Machine-learning estimates, not calculations

- La₂BiO₂(103)/titanium silicon carbide (0001) interface: ML-r²SCAN+rVV10 work of interfacial separation 2.65 J/m2
- VIr₃(111)/NdCd(100) interface: ML-r²SCAN+rVV10 work of interfacial separation 3.8 J/m2
- titanium cobalt antimonide (100)/lithium iodide (100) interface: ML-r²SCAN+rVV10 work of interfacial separation 1.06 J/m2
- vanadium nitride (100)/FeAl₃Si₂(001) interface: ML-r²SCAN+rVV10 work of interfacial separation 2.5 J/m2
- CaAgP(10-10)/selenium(10-10) interface: ML-r²SCAN+rVV10 work of interfacial separation 1.01 J/m2
- Tl(0001) on Sr-ended SrZrO3(101) (orthorhombic perovskite structure): ML-r²SCAN+rVV10 (remark: this method failed a lab check: a work of adhesion's change between two substrates) work of separation (WoS) 0.62 J/m2
- TaNi₂(110)/vanadium diboride (10-11) interface: ML-r²SCAN+rVV10 work of interfacial separation 4.24 J/m2
- Fm-3m NiSi2(111) on P42/mnm MgSb2O6(001): ML-r²SCAN+rVV10 (remark: this method failed a lab check: work of separation) work of interfacial separation 3.39 J/m2